Estimates from a network trained on simulations for real and hypothetical materials.

## monoclinic ZrTlKSe3 (C2/m, No. 12)
ML-r²SCAN+rVV10 results
shear modulus: 17.3 GPa

## Ge/Ge on Si0.90625Ge0.09375(001)
ML-HSE06 with spin–orbit coupling results
remark: this method failed a lab check
hole barrier from the first layer into the second: 0.00 eV

## Ac2TmAu3O9 (R3m), (01-12) surface
ML-DFT (r2SCAN) results
remark: 4f levels left out
ionization potential: 5.22 eV

## (321) cubic InAg surface (Fm-3m, No. 225)
ML-DFT (r2SCAN) results
work function: 4.13 eV

## Au (111)/ScN (001) (rock salt type)
ML-r²SCAN+rVV10 results
remark: this method failed a lab check
work of separation: 1.34 J/m²

## (0001) trigonal Al2BaC2 surface (P-3m1, No. 164)
an ML model of the study of adsorption in HSE06+D4 (starting from r²SCAN's structures) results
adsorption energy of C by HSE06+D4: 2.82 eV

## Cu5Si3 (I4/mmm), (001) surface
ML-DFT (PBEsol) results
work function: 4.71 eV

## cubic CuFe2Y2B2O10 (F-43m, No. 216), at 300 K
ML-DFT (r2SCAN) results
isotopically pure lattice thermal conductivity: 4.2 W/(m K)

## (021) NASICON-type Na3Sc2P3O12 surface (Cc, No. 9), from the bulk band edges
ML-hybrid DFT (HSE06) results
ionization potential: 7.98 eV

## amorphous Al82Sr18 oxide
ML-DFT (r2SCAN) results
remark: a learned potential made the glass
estimated gap with tail states: 4.01 eV

## BaPo2O5 (Pbcn), (001) surface, from the bulk band edges
ML-hybrid DFT (HSE06) results
ionization potential: 5.26 eV

## In0.375Ga0.625As0.9375Sb0.0625/In0.25Al0.4375Ga0.3125As0.5P0.5 on GaAs(001)
ML-HSE06 with spin–orbit coupling results
remark: this method failed a lab check
electron barrier from the first layer into the second: 0.61 eV

## trigonal Ni5Cu5Mg6Ca4O20 (P3m1, No. 156)
ML-r²SCAN+U and HSE06 results
static permittivity: 13.3

## orthorhombic Ca3SiH2 (Cmcm, No. 63)
ML-DD-r²SCANH with spin-orbit coupling results
estimated band gap: 0.92 eV

## (0001) trigonal Fe5Si surface (P-3m1, No. 164)
ML-r²SCAN+rVV10 results
surface energy: 2.76 J/m²

## (111) triclinic MnInO5As surface (P-1, No. 2), from the bulk band edges
ML-hybrid DFT (HSE06) results
ionization potential: 6.82 eV